Machine-learning estimates, not calculations

GeO2 in P42/mnm, interstitial Co atom [+3], rutile | estimated r2SCAN | migration barrier: 1.99 eV
4H-SiC, interstitial Ca, q = +2 | ML-estimated r2SCAN | hopping barrier for long-range diffusion: 2.42 eV